Estimated by a model fitted to DFT

Crystal, Theory, Remark, Interfacial work of separation [J/m²]
body-centered cubic W (100)/SrNbO3 (101), ML-estimated r2SCAN+rVV10, -, 3.15
K2PtCl6 (110)/Bi2S3 (100), ML-estimated r2SCAN+rVV10, -, 0.16
LaOF (001)/BaSiF6 (11-20), ML-estimated r2SCAN+rVV10, -, 0.96
Nb3Sn (110)/Cr3C (010), ML-estimated r2SCAN+rVV10, -, 5.36
Ba2ZnAs2 (010)/HoN (100), ML-estimated r2SCAN+rVV10, -, 0.66
TiSi2 (111) [Fddd]/Bi (01-12), ML-estimated r2SCAN+rVV10, -, 0.92
ZnSnP2 (100)/HfSe3 (001), ML-estimated r2SCAN+rVV10, -, 0.19
Re (10-11)/Ti2AlC (0001), ML-estimated r2SCAN+rVV10, -, 5.75
GaAs (111)B/NaLuS2 (0001), ML-estimated r2SCAN+rVV10, -, 0.85
I-42d SiO2(001) on R-3c IrF3(10-11), ML-estimated r2SCAN+rVV10, -, 1.63
Ta5Ge3 (101)/Cr2AlC (0001), ML-estimated r2SCAN+rVV10, -, 4.95
Pnma PdGe(101) on Pnma PtSi(101), ML-estimated r2SCAN+rVV10, -, 3.16
P63/mmc Ti2AlC(0001) on P42/mmc PtS(100), ML-estimated r2SCAN+rVV10, this method failed a lab check: work of separation, 3.82
Pm-3m TmMg(110) on Fd-3m ZrMo2(110), ML-estimated r2SCAN+rVV10, -, 3.37
Ti3SiC2 (0001)/KBrO3 (11-20), ML-estimated r2SCAN+rVV10, this method failed a lab check: work of separation, 7.97
VB2 (10-11)/Ni (111), ML-estimated r2SCAN+rVV10, -, 4.14